Estimates for ideal, clean interfaces

PtSn₂(111) [Fm-3m]/TlSe(100) [I4/mcm] interface
functional: estimated r²SCAN+rVV10
remark: this method failed a lab check: work of separation
work of separation: 0.71 J/m²

HfW₂(110) [Fd-3m]/Te(10-10) [P3₁21] interface
functional: estimated r²SCAN+rVV10
remark: this method failed a lab check: work of separation
work of separation: 3.35 J/m²

Fm-3m Ba2MgWO6(100) on F-43m AlP(110)
functional: estimated r²SCAN+rVV10
work of separation: 1.24 J/m²

V₃S(110) [I-42m]/Ba₃SnO(111) [Pm-3m] interface
functional: estimated r²SCAN+rVV10
work of separation: 1.7 J/m²

Ta₂Ni(110) [I4/mcm]/CaMg₂As₂(10-11) [P-3m1] interface
functional: estimated r²SCAN+rVV10
remark: this method failed a lab check: work of separation
work of separation: 2.21 J/m²

Ac(111) [Fm-3m]/HfW₂(111) [Fd-3m] interface
functional: estimated r²SCAN+rVV10
work of separation: 3.06 J/m²

Pt₂Ge(10-11) [P-62m]/TaAs(001) [I4₁md] interface
functional: estimated r²SCAN+rVV10
work of separation: 4.09 J/m²

TiSi₂(021) [Cmcm]/YIr₂(110) [Fd-3m] interface
functional: estimated r²SCAN+rVV10
work of separation: 4.51 J/m²

Cmcm YGe(001) on Pmmn Cu3Al(001)
functional: estimated r²SCAN+rVV10
work of separation: 2.11 J/m²

Zn(0001) on Sr-ended SrZrO3(010) (orthorhombic perovskite structure)
functional: estimated r²SCAN+rVV10
remark: this method failed a lab check: a work of adhesion's change between two substrates
work of separation: 0.92 J/m²

I4/mcm W5Si3(101) on Pm-3m YZn(110)
functional: estimated r²SCAN+rVV10
work of separation: 3.47 J/m²

Bi₄Si₃O₁₂(110) [I-43d]/BaSnF₆(01-12) [R-3] interface
functional: estimated r²SCAN+rVV10
work of separation: 0.56 J/m²

Mo₃B₂(201) [P4/mbm]/VB(010) [Cmcm] interface
functional: estimated r²SCAN+rVV10
work of separation: 5.35 J/m²

Pt₂Ge₃(100) [Pnma]/MgAu(110) [Pm-3m] interface
functional: estimated r²SCAN+rVV10
work of separation: 2.1 J/m²

Cr₂AlC(10-10) [P6₃/mmc]/BaNb₄O₆(001) [P4/mmm] interface
functional: estimated r²SCAN+rVV10
work of separation: 1.27 J/m²

CoGa(110) [Pm-3m]/CaSnO₃(001) [Pnma] interface
functional: estimated r²SCAN+rVV10
remark: this method failed a lab check: work of separation
work of separation: 1.57 J/m²